Machine-learning estimates, not calculations

We ran ML-predicted DFT-HSE06 on C on Al's site next to interstitial vanadium (V, which isn't a vacancy) in α-Al2O3 (R-3c) (remark: shallow levels aren't counted) and found that its E(+/0) - E_VBM is 4.33 eV. When Ta on the Zn site beside Li replacing a Zn atom in wurtzite ZnO is calculated with ML-HSE06 (remark: shallow levels aren't counted), the thermodynamic +2/+1 level above the valence band is 2.2 eV.